According to ML-r2SCAN+rVV10, glassy (SiO2)0.765(Al2O3)0.094(B2O3)0.082(ZrO2)0.059 (remark: a learned potential made the glass) has a ρ of 2.37 g/cm3. According to ML-r2SCAN+rVV10, glassy Ge6Si28Te66 (at.%) (remark: a learned potential made the glass) has a ρ of 4.50 g/cm3. At the ML-r2SCAN+rVV10 level, glassy (Al2O3)0.263(SiO2)0.496(B2O3)0.165(P2O5)0.075 (remark: a learned potential made the glass) shows a ρ of 2.33 g/cm3. According to ML-DFT-r2SCAN, a-Ni68Fe27Ca5 (at.%) (remark: a learned potential made the glass) has a ρ of 7.91 g/cm3. At the ML-r2SCAN+rVV10 level, glassy (ZrO2)0.503(In2O3)0.176(SnO2)0.239(Nb2O5)0.082 (remark: a learned potential made the glass) shows a ρ of 5.93 g/cm3. According to ML-r2SCAN+rVV10, amorphous In87Cu13 oxide (remark: a learned potential made the glass) has a ρ of 6.79 g/cm3. At the ML-r2SCAN+rVV10 level, amorphous Hf40Zr33Al15Sb12 oxynitride with 23% N (remark: a learned potential made the glass) shows a ρ of 7.13 g/cm3. According to ML-DFT-r2SCAN, a-W74Ta4B22 (at.%) (remark: a learned potential made the glass) has a ρ of 16.65 g/cm3.